# Values estimated by a neural network for real and hypothetical materials (not simulated directly)

Calculations on C on As's site in SnAs4S8 (space group F-43m) (in the growth that favours it most) with ML-r²SCAN+rVV10 with HSE06 band edges (remark: further charges may be stable) yield a defect formation energy at mid-gap of 2.37 eV.

Calculations on a Pd_In center in InSb (space group P6_3mc, no. 186) (at the allowed chemical potentials that minimize its formation energy) with ML-r²SCAN+rVV10 with HSE06 band edges (remark: further charges may be stable) yield a defect formation energy at mid-gap of 2.06 eV.

With ML-r²SCAN with HSE06 band edges, we obtain for a N_O center in Li2GeO3 (space group Cmc2_1, no. 36) (at the allowed chemical potentials that minimize its formation energy) (remark: further charges may be stable) a defect formation energy at mid-gap of 2.31 eV.

Calculations on a Ca_Sc center in ScOCl (space group Pmmn, no. 59) (at the allowed chemical potentials that minimize its formation energy) with ML-r²SCAN+rVV10 with HSE06 band edges (remark: further charges may be stable) yield a defect formation energy at mid-gap of 0.55 eV.

With an ML model of the study of a defect (r²SCAN+rVV10, against HSE06's band edges), we obtain for a H_i center in In3GaSb4 (space group I-42m, no. 121) (remark: further charges may be stable) a defect formation energy at mid-gap under the most favorable growth conditions of 1.77 eV.

With ML-r²SCAN with HSE06 band edges, we obtain for a Cu_i center in Ge3N4 (space group P6_3/m, no. 176) (at the allowed chemical potentials that minimize its formation energy) (remark: further charges may be stable) a defect formation energy at mid-gap of 1.75 eV.

With an ML model of the study of a defect (r²SCAN, against HSE06's band edges), we obtain for a H_i center in GaAs (space group F-43m, no. 216) (remark: further charges may be stable) a defect formation energy at mid-gap under the most favorable growth conditions of 2.21 eV.

With ML-r²SCAN with HSE06 band edges, we obtain for Cl on S's site in RhCuS2 (space group Pnma) (in the growth that favours it most) (remark: further charges may be stable) a defect formation energy at mid-gap of 0.96 eV.

Calculations on an Au_i center in WS2 (space group P6_3/mmc, no. 194) with an ML model of the study of a defect (r²SCAN+rVV10, against HSE06's band edges) (remark: further charges may be stable) yield a defect formation energy at mid-gap under the most favorable growth conditions of 3.00 eV.

Calculations on a Sb_Te center in Mg3HgTe4 (space group P-43m, no. 215) with an ML model of the study of a defect (r²SCAN+rVV10, against HSE06's band edges, with one trapped carrier's self-interaction removed) (remark: further charges may be stable) yield a defect formation energy at mid-gap under the most favorable growth conditions of 1.64 eV.

With ML-r²SCAN with HSE06 band edges, we obtain for vanadium at the indium position in BiInO3 (space group Pna2_1, no. 33) (at the allowed chemical potentials that minimize its formation energy) (remark: further charges may be stable) a defect formation energy at mid-gap of 1.19 eV.

With ML-r²SCAN with HSE06 band edges, we obtain for B on Si's site in VCoSi (space group F-43m) (in the growth that favours it most) (remark: further charges may be stable) a defect formation energy at mid-gap of 2.58 eV.